Estimated by a model fitted to DFT

- TaC(100) (Fm-3m) on a Sr3GeO(010) (Pnma) substrate: ML-predicted r²SCAN+rVV10 (remark: this method failed a lab check: work of separation) work of separation 1.24 J/m²
- Fm-3m Cu(100) on R-3c LaAlO3(10-14): ML-predicted r²SCAN+rVV10 (remark: this method failed a lab check: work of separation) work of separation 1.14 J/m²
- Zr2InN(0001) (P63/mmc) on a Ca3GeO(110) (Imma) substrate: ML-predicted r²SCAN+rVV10 (remark: this method failed a lab check: work of separation) work of separation 1.89 J/m²
- PdTe(10-10) (P63/mmc) on a ZrO2(100) (P42/nmc) substrate: ML-predicted r²SCAN+rVV10 (remark: this method failed a lab check: work of separation) work of separation 0.42 J/m²
- Bi2Ru2O7(110) (Fd-3m) on a Nb3Se4(10-10) (P63/m) substrate: ML-predicted r²SCAN+rVV10 work of separation 2.3 J/m²
- Pm-3m LaZn(100) on Pm-3m NbRh3(100): ML-predicted r²SCAN+rVV10 work of separation 4.38 J/m²
- NdSe(100) (Fm-3m) on a GeTe(100) (Fm-3m) substrate: ML-predicted r²SCAN+rVV10 (remark: this method failed a lab check: work of separation) work of separation 1.17 J/m²
- LaPd3(100) (Pm-3m) on an Y3Ge5(001) (Fdd2) substrate: ML-predicted r²SCAN+rVV10 work of separation 3.77 J/m²
- CuPd(110) deposited on zircon-type ScPO4(100): ML-predicted r²SCAN+rVV10 (remark: this method failed a lab check: a work of adhesion's change between two substrates) work of separation 0.77 J/m²
- Re(10-10) (P63/mmc) on an YSe(100) (Fm-3m) substrate: ML-predicted r²SCAN+rVV10 work of separation 2.16 J/m²
- P6/mmm YCo5(0001) on Pm-3n Nb3Sn(111): ML-predicted r²SCAN+rVV10 work of separation 4.06 J/m²
- CaCd2P2(0001) (P-3m1) on a ZnP2(001) (P43212) substrate: ML-predicted r²SCAN+rVV10 work of separation 0.71 J/m²